| compound | symmetry | theory | remark | result |
|---|---|---|---|---|
| Ba3AlSb2O9 (10-11) surface | P-3m1, No. 164 | ML-GGA-PBEsol | - | work function Φ 3.3 eV |
| amorphous Mg82Ga18 oxide | - | ML-r²SCAN | a learned potential made the glass | εs 10 |